A fitted model's guesses for materials that may not exist (not calculations).

When VCrFe4Si6Pt3 (space group C2/m) is calculated with ML-DFT (r2SCAN), the plasma frequency is 2.0 eV.
We ran ML-r²SCAN+rVV10 on Hf4Te5S (space group C2/m) and found that its plasma frequency is 2.4 eV.
When BaHf4Te8 (space group R-3m) is calculated with ML-r²SCAN+rVV10, the plasma frequency is 2.7 eV.
When Nb3Cu2 (space group P4/mbm) is calculated with ML-DFT (r2SCAN), the plasma frequency is 4.0 eV.
When Ni4CoGa2 (space group R-3m) is calculated with ML-DFT (r2SCAN), the plasma frequency is 4.4 eV.
We ran ML-DFT (r2SCAN) on Mg3In5Cu2Ag4 (space group Amm2) and found that its plasma frequency is 6.1 eV.
When NbZr3Rh4 (space group P4/mmm) is calculated with ML-DFT (r2SCAN), the plasma frequency is 5.1 eV.
We ran ML-DFT (r2SCAN) on Hf6Si3Rh17 (space group Pm) and found that its plasma frequency is 2.4 eV.